Estimated by a model fitted to DFT

CaF2 (Fm-3m), Nb migration by the interstitial mechanism, fluorite-type, charge +3 by ML-estimated r2SCAN => migration energy 2.39 eV
GeO2 (P3121), Cr migration by the interstitial mechanism, α-quartz, charge +1 by ML-r2SCAN => diffusion barrier 0.32 eV
wurtzite GaN, interstitial Ta atom with charge +4 by ML-estimated HSE06 => migration barrier 1.58 eV
HfO2 (Pca21), Fe_int in the 0 charge state, polar orthorhombic by ML-HSE06 => migration barrier 1.54 eV
YF3 (Pnma), mobile interstitial Ge, q = 0, orthorhombic by ML-predicted r2SCAN => migration barrier 0.69 eV
C, Cd_C with a neighbouring V_C with charge -2, diamond-cubic by surrogate r2SCAN => activation energy for migration 9.1 eV
3C-SiC, substitutional Zr on the C sublattice diffusing with a C vacancy in charge state +2 by ML-predicted r2SCAN => migration barrier 6.51 eV
Ga2O3 (C2/m), migration of interstitial Se, β-phase, charge +2 by ML-r2SCAN => migration barrier 0.65 eV
Al2O3, Ta on interstitial sites in charge state +1, corundum by ML-r2SCAN => kinetic barrier to long-range diffusion 2.78 eV
silicon, W atom at an interstitial site carrying total charge 0 by ML-estimated HSE06 => long-range migration barrier 2.03 eV
bulk hexagonal BN, Ru_int in the +2 charge state by estimated r2SCAN => hopping barrier for long-range diffusion 0.81 eV
MgO, interstitial Mn in charge state +3, rock-salt by ML-predicted r2SCAN => migration barrier 1 eV
AlN (P63mc), Sb migration by the interstitial mechanism, wurtzite, charge +3 by surrogate r2SCAN => migration barrier 1.98 eV
BeO (P63mc), Ta atom at an interstitial site with charge +5, wurtzite by ML-estimated r2SCAN => migration enthalpy 3.35 eV
ZnS, +4 state of interstitial Ru, zinc-blende by ML-HSE06 => migration barrier 1.56 eV
HfSiO4 (I41/amd), Sc_i in the +3 charge state, zircon-type by surrogate r2SCAN => diffusion barrier 0.83 eV
Nb, Bi substituting Nb and migrating via a Nb vacancy, bcc by ML-predicted r2SCAN => rate-limiting migration barrier 1.21 eV
zinc-blende ZnTe, diffusing Si interstitials in charge state -2 by estimated r2SCAN => migration energy 0.73 eV
bixbyite In2O3, vacancy-assisted Cu on In sites (with V_In) [-5] by surrogate HSE06 => migration barrier 1.84 eV
ZrO2, Ar_int in the 0 charge state, tetragonal by ML-r2SCAN => rate-limiting migration barrier 1.43 eV
LaAlO3 (R-3c), Co migration by the interstitial mechanism, rhombohedral, charge 0 by surrogate HSE06 => migration energy 1.44 eV
Sc2O3, Y on interstitial sites with charge +3, bixbyite by estimated HSE06 => migration barrier 2.08 eV
Co, diffusing N interstitials, hcp by ML-r2SCAN => kinetic barrier to long-range diffusion 1.2 eV
zircon, ZrSiO4, interstitial C atoms in charge state -2 by ML-predicted r2SCAN => migration energy 1.23 eV